ML estimates for possibly hypothetical materials.

melt-quenched amorphous SnSbTe (atomic ratio Sn:Sb:Te = 39:25:36) by ML-r²SCAN (remark: a learned potential made the glass) -> dielectric constant κ (static) 41.8
amorphous Si37Ti28B28Zr7 oxide by ML-r²SCAN (remark: a learned potential made the glass) -> dielectric constant κ (static) 7.37
melt-quenched amorphous Ta16.5Zr8.3Bi7O68.3 by ML-r²SCAN (remark: a learned potential made the glass) -> dielectric constant κ (static) 22.4
glassy silicon zirconium strontium lithium oxide (Zr/(Si+Zr+Sr+Li) = 0.14, Sr/(Si+Zr+Sr+Li) = 0.12, Li/(Si+Zr+Sr+Li) = 0.12) by ML-r²SCAN (remark: a learned potential made the glass) -> dielectric constant κ (static) 7.32
melt-quenched amorphous Sn26.4Al4.9Ga3.5O65.3 by ML-r²SCAN (remark: a learned potential made the glass) -> dielectric constant κ (static) 13.8
amorphous In40Mg39Sn11Ga10 oxide by ML-r²SCAN (remark: a learned potential made the glass) -> dielectric constant κ (static) 13.5
melt-quenched amorphous AlGeSeS (atomic ratio Al:Ge:Se:S = 40:23:14:23) by ML-r²SCAN (remark: a learned potential made the glass) -> dielectric constant κ (static) 12.3
melt-quenched amorphous Al14.9Ta13.5Y6.2O65.4 by ML-r²SCAN (remark: a learned potential made the glass) -> dielectric constant κ (static) 14.3
amorphous Hf38S32Ge23Zn7 oxide by ML-r²SCAN (remark: a learned potential made the glass) -> dielectric constant κ (static) 9.0
amorphous Si38Zr32Ga30 oxide by ML-r²SCAN (remark: a learned potential made the glass) -> dielectric constant κ (static) 10.2
melt-quenched amorphous Si–Sr–O–N (33.9 at.% Si, 2.2 at.% Sr, 51.8 at.% O and 12.1 at.% N) by ML-r²SCAN (remark: a learned potential made the glass) -> dielectric constant κ (static) 5.31
amorphous La50Sn50 oxide by ML-r²SCAN (remark: a learned potential made the glass) -> dielectric constant κ (static) 19.1
melt-quenched amorphous Al–Ca–O–N (34 at.% Al, 10.2 at.% Ca, 45.2 at.% O and 10.6 at.% N) by ML-r²SCAN (remark: a learned potential made the glass) -> dielectric constant κ (static) 9.9
amorphous Fe83B17 oxide by ML-r²SCAN (remark: a learned potential made the glass) -> dielectric constant κ (static) 13.1
melt-quenched amorphous Zr27.1Al5.3Sr2.8O64.9 by ML-r²SCAN (remark: a learned potential made the glass) -> dielectric constant κ (static) 20.5
melt-quenched amorphous ZrSiTeSe (atomic ratio Zr:Si:Te:Se = 53:19:16:12) by ML-r²SCAN (remark: a learned potential made the glass) -> dielectric constant κ (static) 18.6
amorphous Sn79In11Zr6Te4 oxide by ML-r²SCAN (remark: a learned potential made the glass) -> dielectric constant κ (static) 15.3
melt-quenched amorphous Ba19.7Ta11.9Ca9.4O58.9 by ML-r²SCAN (remark: a learned potential made the glass) -> dielectric constant κ (static) 14.6
melt-quenched amorphous Zn34.9Bi6Te5.1O54 by ML-r²SCAN (remark: a learned potential made the glass) -> dielectric constant κ (static) 15.8
amorphous Ti71Si20As9 oxide by ML-r²SCAN (remark: a learned potential made the glass) -> dielectric constant κ (static) 17.4
glassy hafnium magnesium gallium oxide (Mg/(Hf+Mg+Ga) = 0.13, Ga/(Hf+Mg+Ga) = 0.05) by ML-r²SCAN (remark: a learned potential made the glass) -> dielectric constant κ (static) 18.1
melt-quenched amorphous Ga15.3Zn11.6In9.9Sn4.6O58.6 by ML-r²SCAN (remark: a learned potential made the glass) -> dielectric constant κ (static) 13.7
melt-quenched amorphous Al27.2Y10.5Sr2.8O59.4 by ML-r²SCAN (remark: a learned potential made the glass) -> dielectric constant κ (static) 11.3
melt-quenched amorphous CoSiN (atomic ratio Co:Si:N = 8:87:5, 2.272 g/cc) by ML-r²SCAN (remark: a learned potential made the glass) -> dielectric constant κ (static) 17.3
melt-quenched amorphous Si23.9B9.9Al1.4O64.8 by ML-r²SCAN (remark: a learned potential made the glass) -> dielectric constant κ (static) 3.72
melt-quenched amorphous Hf24.9Ca10.4Y1.9O62.9 by ML-r²SCAN (remark: a learned potential made the glass) -> dielectric constant κ (static) 17.2
melt-quenched amorphous Mg18.6Hf16.2Si4.7O60.5 by ML-r²SCAN (remark: a learned potential made the glass) -> dielectric constant κ (static) 13.5
melt-quenched amorphous AgSiSe (atomic ratio Ag:Si:Se = 35:25:40) by ML-r²SCAN (remark: a learned potential made the glass) -> dielectric constant κ (static) 14.5
melt-quenched amorphous Zr12.8Ti9.3La7.5Y6O64.4 by ML-r²SCAN (remark: a learned potential made the glass) -> dielectric constant κ (static) 23.7
melt-quenched amorphous Ta25.6Ca5.2O69.2 by ML-r²SCAN (remark: a learned potential made the glass) -> dielectric constant κ (static) 17.9
melt-quenched amorphous Hf21.6W8.8O69.6 by ML-r²SCAN (remark: a learned potential made the glass) -> dielectric constant κ (static) 15.5
amorphous Sn30W26In22Y22 oxide by ML-r²SCAN (remark: a learned potential made the glass) -> dielectric constant κ (static) 15.4